# A fitted model's guesses for known or invented materials (not simulated directly)

Task: estimate the ML-r²SCAN+D3 result for amorphous Sb10Si10Se80 (remark: a learned potential made the glass).
Answer: ΔEf -0.11 eV per atom

Q: What does ML-r²SCAN+D3 give for melt-quenched amorphous GeAsSe (atomic ratio Ge:As:Se = 13:42:45) (remark: a learned potential made the glass)?
A: The ΔEf is -0.03 eV per atom.

Q: What does ML-r2SCAN give for melt-quenched amorphous Si–Mg–Sc–O (25.9 at.% Si, 5.4 at.% Mg, 4.7 at.% Sc and 64.1 at.% O) (remark: a learned potential made the glass)?
A: The ΔEf is -3.00 eV per atom.

Task: estimate the ML-r2SCAN result for amorphous As38Al37Ta25 oxide (remark: a learned potential made the glass).
Answer: ΔEf -2.64 eV per atom

Task: estimate the ML-r2SCAN result for amorphous Si79Al21 oxynitride with 36% N (remark: a learned potential made the glass).
Answer: ΔEf -2.18 eV per atom

Task: estimate the ML-r2SCAN result for amorphous Ge75Sc25 oxide (remark: a learned potential made the glass).
Answer: ΔEf -2.40 eV per atom

Q: What does ML-r2SCAN give for melt-quenched amorphous Mg–Si–La–Ta–O (21.5 at.% Mg, 13 at.% Si, 3.2 at.% La, 2.8 at.% Ta and 59.4 at.% O) (remark: a learned potential made the glass)?
A: The ΔEf is -3.01 eV per atom.

Task: estimate the ML-r2SCAN result for melt-quenched amorphous Si–La–O–N (27.7 at.% Si, 11.3 at.% La, 38.4 at.% O and 22.6 at.% N) (remark: a learned potential made the glass).
Answer: ΔEf -2.43 eV per atom

Task: estimate the ML-r²SCAN+D3 result for melt-quenched amorphous GeAsS (atomic ratio Ge:As:S = 25:17:58) (remark: a learned potential made the glass).
Answer: ΔEf -0.19 eV per atom

Q: What does ML-r²SCAN+D3 give for melt-quenched amorphous GeSiSbS (atomic ratio Ge:Si:Sb:S = 76:10:7:7) (remark: a learned potential made the glass)?
A: The ΔEf is -0.08 eV per atom.

Q: What does ML-r²SCAN+D3 give for melt-quenched amorphous SiAsSb (atomic ratio Si:As:Sb = 23:58:19) (remark: a learned potential made the glass)?
A: The ΔEf is -0.06 eV per atom.

Task: estimate the ML-r2SCAN result for melt-quenched amorphous La–Ti–Sr–Si–O (14.6 at.% La, 14.2 at.% Ti, 8.1 at.% Sr, 1.5 at.% Si and 61.5 at.% O) (remark: a learned potential made the glass).
Answer: ΔEf -3.33 eV per atom

Task: estimate the ML-r2SCAN result for melt-quenched amorphous Si–Sc–O–N (28.4 at.% Si, 7.1 at.% Sc, 58.7 at.% O and 5.8 at.% N) (remark: a learned potential made the glass).
Answer: ΔEf -2.84 eV per atom

Task: estimate the ML-r²SCAN+D3 result for melt-quenched amorphous GaSe (atomic ratio Ga:Se = 35:65) (remark: a learned potential made the glass).
Answer: ΔEf -0.52 eV per atom

Task: estimate the ML-r2SCAN result for melt-quenched amorphous Si–Mg–Ta–La–O (16.4 at.% Si, 15.2 at.% Mg, 4.2 at.% Ta, 2.3 at.% La and 61.9 at.% O) (remark: a learned potential made the glass).
Answer: ΔEf -2.99 eV per atom

Task: estimate the ML-r2SCAN result for melt-quenched amorphous Si–Sc–Y–O (23.3 at.% Si, 9.5 at.% Sc, 2.5 at.% Y and 64.7 at.% O) (remark: a learned potential made the glass).
Answer: ΔEf -3.16 eV per atom

Task: estimate the ML-r2SCAN result for melt-quenched amorphous Si–La–Hf–O–N (23 at.% Si, 14.3 at.% La, 2.4 at.% Hf, 36.2 at.% O and 24.1 at.% N) (remark: a learned potential made the glass).
Answer: ΔEf -2.47 eV per atom

Task: estimate the ML-r2SCAN result for melt-quenched amorphous Ga–Ta–O (31.1 at.% Ga, 6.4 at.% Ta and 62.5 at.% O) (remark: a learned potential made the glass).
Answer: ΔEf -2.41 eV per atom

Task: estimate the ML-r2SCAN result for melt-quenched amorphous Al–B–O (22 at.% Al, 18 at.% B and 60 at.% O) (remark: a learned potential made the glass).
Answer: ΔEf -2.90 eV per atom

Q: What does ML-r2SCAN give for amorphous Si54Al29Ti17 oxynitride with 7% N (remark: a learned potential made the glass)?
A: The ΔEf is -2.84 eV per atom.

Q: What does ML-r²SCAN+D3 give for melt-quenched amorphous SbTeSe (atomic ratio Sb:Te:Se = 18:19:63) (remark: a learned potential made the glass)?
A: The ΔEf is -0.03 eV per atom.

Task: estimate the ML-r2SCAN result for melt-quenched amorphous Al–Mg–Si–Ta–O (14.7 at.% Al, 13.9 at.% Mg, 6.7 at.% Si, 4.4 at.% Ta and 60.3 at.% O) (remark: a learned potential made the glass).
Answer: ΔEf -3.00 eV per atom

Task: estimate the ML-r²SCAN+D3 result for melt-quenched amorphous GeSbTeSe (atomic ratio Ge:Sb:Te:Se = 36:13:18:33) (remark: a learned potential made the glass).
Answer: ΔEf -0.05 eV per atom

Task: estimate the ML-r2SCAN result for amorphous Si86Sc14 oxynitride with 9% N (remark: a learned potential made the glass).
Answer: ΔEf -2.80 eV per atom